Surrogate-model predictions (not calculations):

1. junction between AlPSb (75% Sb) and ZnCdSe (81.25% Zn) grown on Ge₀.₉₀₆₂₅Sn₀.₀₉₃₇₅(001): ML-HSE06 + spin-orbit coupling (remark: this method failed a lab check) conduction-band offset (Zn₀.₈₁₂₅Cd₀.₁₈₇₅Se minus AlP₀.₂₅Sb₀.₇₅) -0.39 eV
2. melt-quenched amorphous SnGeSbSe (atomic ratio Sn:Ge:Sb:Se = 10:28:17:45): ML-r²SCAN (remark: a learned potential made the glass) total dielectric constant (electronic + ionic) 28.4
3. GeS2 (R-3m), Ni on Ge's site: ML-HSE06 (remark: further charges may be stable) (0/-1) CTL above the VBM 1.09 eV
4. rhombohedral RbNdS₂(101̄4)/orthorhombic nickel monosilicide (111) junction: ML-r2SCAN+rVV10 (remark: this method failed a lab check) work of separation 1.27 J/m²
5. amorphous Si35Mg33N32 oxynitride with 26% N: ML-r2SCAN+rVV10 (remark: a learned potential made the glass) formation energy per atom -2.13 eV/atom
6. orthorhombic Au2 S3 Si1 (C222, #21): ML-r2SCAN and r2SCAN+rVV10 high-frequency dielectric constant ε∞ 6.38
7. orthorhombic Al2 Cu1 Y1 Zn1 (Imm2, #44): ML-r²SCAN enthalpy of formation -0.43 eV/atom
8. Zn3SnS2F6 (P-3m1): ML-r²SCAN me* 0.50 m_0